Estimated by a model fitted to DFT

Compound, Symmetry, Case, Functional, Remark, Result
beta-Ga2O3, C2/m, vacancy of O next to interstitial Ni, ML-HSE, -, "pair binding energy (Vac_O^0 + Ni_i^2+ → (Vac_O-Ni_i)^2+, positive means attraction) 0.77 eV"
SnO2, P42/mnm, "Re migration by the interstitial mechanism, rutile, charge +3", ML-estimated r²SCAN, -, migration barrier 1.72 eV
3C-silicon carbide, -, "magnesium interstitial migration, 2+ charge state", ML-predicted r²SCAN, -, migration barrier 2.41 eV
monoclinic IGZO (InGaZnO4), #10, "barium–tin complex (Ba_In–Sn_In), ordered alloy", ML-HSE, shallow levels aren't counted, trap level E_t − E_v (2+/1+) 0.19 eV
β-silicon nitride, -, "gallium interstitial migration, 3+ charge state", surrogate r²SCAN, -, migration barrier 0.13 eV
diamond cubic Si, Fd-3m, Bi on Si's site next to interstitial Fe, estimated HSE, shallow levels aren't counted, trap level E_t − E_v (2+/1+) 0.33 eV
zincblende boron arsenide, -, "silicon interstitial migration, 1- charge state", estimated HSE, -, migration barrier 1.34 eV
tetragonal tin monoxide, -, nitrogen–fluorine complex (N_O–F_i), surrogate HSE, -, "pair binding energy (neutral pair from neutral constituents, positive means attraction) 0.94 eV"
2H-WSe2, P63/mmc, In on W's site next to a vacancy of W, ML-predicted HSE, shallow levels aren't counted, trap level E_t − E_v (2-/3-) 1.1 eV
zincblende zinc sulfide, -, "vacancy-assisted diffusion of substitutional lanthanum on zinc sites, 1- charge state", estimated r²SCAN, -, migration barrier 1.92 eV
cubic calcium fluoride (CaF2), #225, cadmium–oxygen complex (Cd_Ca–O_F), ML-predicted HSE, shallow levels aren't counted, trap level E_t − E_v (0/1-) 4.01 eV
aluminum arsenide (AlAs), -, beryllium–strontium complex (Be_Al–Sr_Al), ML-HSE, shallow levels aren't counted, trap level E_t − E_v (1-/2-) 0.99 eV
α-quartz SiO2, P3221, Li on Si's site next to Mg on Si's site, ML-estimated HSE, shallow levels aren't counted, trap level E_t − E_v (2-/3-) 4.99 eV
m-zirconia, -, tin–tungsten complex (Sn_Zr–W_Zr), estimated HSE, -, "pair binding energy (neutral pair from neutral constituents, positive means attraction) 0.09 eV"
cubic diamond (carbon), -, palladium–rhenium complex (Pd_C–Re_C), estimated HSE, shallow levels aren't counted, trap level E_t − E_v (0/1-) 3.75 eV
zinc oxide (ZnO), -, silver–vacancy complex (Ag_Zn–Vac_O), ML-estimated HSE, -, "pair binding energy (E_F at the CBM, positive means attraction) 0.95 eV"